ML-r²SCAN predicts that a-Si0.82In0.18OxNy (N/(N+O) = 0.18) (remark: a learned potential made the glass) has a predicted gap with tail states of 3.1 eV. ML-r²SCAN gives amorphous Ge67Ta27Ti6 oxynitride with 26% N (remark: a learned potential made the glass) a predicted gap with tail states of 2.5 eV.